Predictions of a model fitted to DFT for known or invented materials (not first-principles results)

[ML-r2SCAN] Al₃La₂Zn₅ (P3̄1m, #162): absorption of a small sphere in water (700 to 1350 nm) = 4.67 μm²/μm³
[ML-r2SCAN] Cu₂PtSc₃ (P3̄m1, #164): absorption of a small sphere in water (700 to 1350 nm) = 7.40 μm²/μm³